Neural-network predictions for known or invented materials (not calculations)

A selenium-on-phosphorus substitution in InSiP$_{3}$ (Pnma) was studied in ML-DFT-HSE06 (remark: further charges may be stable), where its transition level above valence band (+1/0) equals 0.45 eV. The (221) facet of Au$_{3}$ZrTe$_{4}$ (P$\bar{4}$3m) was studied in ML-DFT-r2SCAN, where its work function equals 4.89 eV. Within ML-r2SCAN+rVV10 with HSE06 band edges, a lithium interstitial in Y$_{2}$Se$_{5}$O$_{13}$ (P$\bar{1}$) (remark: further charges may be stable) is found to have a transition level above valence band (+1/0) of 2.99 eV. Within ML-r2SCAN+rVV10, KRbMgZnP$_{2}$ (C2) is found to have an electron effective mass of 0.272 m_e. Within ML-r2SCAN+rVV10, Sb(0001)/ZrO$_{2}$(210) (polar orthorhombic hafnia structure) (remark: this method failed a lab check) is found to have a work of separation of 0.47 J/m². Within ML-r2SCAN+rVV10, a stack of two Pb$_{2}$Bi$_{2}$S$_{5}$ monolayers (remark: this method failed a lab check) is found to have a work of separation of 0.286 J/m². K$_{2}$LiGa$_{6}$As$_{6}$P (P2$_{1}$2$_{1}$2$_{1}$) was studied in ML-DFT-r2SCAN, where its electron effective mass equals 0.124 m_e. Within ML-r2SCAN with HSE06's shift, amorphous Si–Ta–Ca–O–N (17.9 at.% Si, 11.7 at.% Ta, 4.8 at.% Ca, 57.1 at.% O and 8.5 at.% N) (remark: a learned potential made the glass; this method failed a lab check) is found to have an estimated Tauc gap of 4.40 eV. Zr$_{2}$IrGe$_{2}$ (C2/m) was studied in ML-DFT-r2SCAN, where its plasma frequency equals 2.81 eV. the Y$_{5}$Si$_{3}$–BP(110) interface was studied in ML-r2SCAN with HSE06 band edges (remark: this method failed a lab check), where its electron barrier equals 1.28 eV. The (102) facet of TbThC$_{2}$ (P2$_{1}$/m) was studied in ML-DFT-r2SCAN, where its surface energy equals 1.14 J/m2. NaAsF$_{6}$ (R$\bar{3}$) was studied in ML-DFT-HSE06, where its electronic permittivity equals 1.86. Within ML-DFT-r2SCAN, Ba$_{2}$MgPd$_{4}$Sb$_{3}$ (P$\bar{4}$m2) is found to have a formation energy of -0.87 eV/atom. Within ML-r2SCAN+rVV10, In$_{4}$SnTe$_{4}$ (I$\bar{4}$) is found to have a hole mass of 0.64 m_e. Within ML-r2SCAN+rVV10, a SrMg$_{2}$As$_{2}$(0001) [P$\bar{3}$m1]/Ge$_{2}$ON$_{2}$(010) [Cmc2$_{1}$] stack (remark: this method failed a lab check) is found to have a work of separation of 1.98 J/m². Within ML-DFT-r2SCAN, the (01$\bar{1}$2) facet of Na$_{4}$SrSi$_{3}$O$_{9}$ (R32) (from the bulk band edges) is found to have an ionization potential of 5.46 eV.